Read every value below as a machine-learned estimate of what the stated method would give, not as a calculation or measurement. Some random noise has been added.

For a film of Pd(111) on tetragonal zirconia-structured ZrO2(001) with an amount of chlorine equivalent to 1/3 ML at the interface (remark: this method failed a lab check: a work of adhesion's change between two substrates), the surrogate r2SCAN+rVV10 relaxed separation work is 0.5 J/m².
In surrogate r2SCAN+rVV10, the interfacial work of separation (both surfaces relaxed, impurity retained by the one that binds it more strongly) associated with Ca(001) deposited over 1.3e15 atoms/cm² of phosphorus on WC-ended W2C(110) (remark: this method has passed no lab check, and failed one on pairs that react) is 2.0 J/m².
When Na(110) on baddeleyite-structured ZrO2(111) with aluminum at a dose of 1.0e15 cm^-2 trapped beneath the film (remark: this method failed a lab check: a work of adhesion's change between two substrates) is treated with surrogate r2SCAN+rVV10, the impurity-modified work of separation is 1.0 J/m².
Surrogate r2SCAN+rVV10 | the interface between Rh(111) and MgO(110) containing hydrogen at a coverage of 0.45 ML (remark: this method failed a lab check: a work of adhesion's change between two substrates) | relaxed work of separation (cost per unit area of detaching the film, with the impurity on the more favourable face) | 1.6 J/m²
Method: surrogate HSE06 hybrid DFT; property: binding energy (positive if they attract) (between neutral defects); structure: a complex of a substitutional scandium impurity and an interstitial iron atom in Si; value: about 2.00 eV.
Surrogate r2SCAN meta-GGA bulk-to-interface segregation energy for an interface between Nb0.9Ti0.1O2.45 and SiGe(001) containing a single iron interstitial (remark: an idealized interface; a learned potential made the glass): -0.2 eV.
For Pt3Sn(111) on V-ended VB2(0001) with 3.0e14 chromium atoms per square centimetre where the two meet (remark: not checked against measurements), we find the surrogate r2SCAN meta-GGA relaxed film-substrate work of separation to be about 4.4 J/m².
Next is substitutional tungsten complexed with substitutional hydrogen in Ge, where surrogate HSE06 hybrid DFT puts the E_bind (neutral defects, positive means attraction) at 2.2 eV.
Our surrogate r2SCAN meta-GGA estimate of the segregation energy (best interface site versus semiconductor bulk, negative values favour pile-up) for nickel at an interstitial site at the interface of ScSi on SiGe(001) (remark: an idealized interface) is about -1.8 eV.
For the Ga-F pair (Ga_Si–F_Si) in zinc-blende SiGe (chemically ordered alloy), we find the surrogate HSE06 hybrid DFT binding energy (positive if they attract) (between neutral defects) to be 1.1 eV.
We report the surrogate HSE06 hybrid DFT pairing energy for neutral defects (positive = bound) for a Bi–Pt defect pair (Bi_Ga–Ptᵢ) in zinc-blende gallium monoarsenide (F4̄3m) as 1.1 eV.
Surrogate HSE06 hybrid DFT puts the attachment energy (one extra neutral interstitial joining a neutral cluster, positive if bound) for a vacancy with one Sb on neighbouring lattice sites in Ge (germanium) after capturing an interstitial gold atom at 4.15 eV.
When a vacancy–Li defect pair (v(O)–Li(i)) in α-tin monoxide (P4/nmm) is treated with surrogate HSE06 hybrid DFT, the binding energy (positive if they attract) (between neutral defects) is 0.8 eV.
We consider tin occupying one Si site at the plane of contact between CaGe and Si(110) (remark: an idealized interface), for which the surrogate r2SCAN meta-GGA segregation energy (best interface site versus semiconductor bulk, negative values favour pile-up) is -0.6 eV.
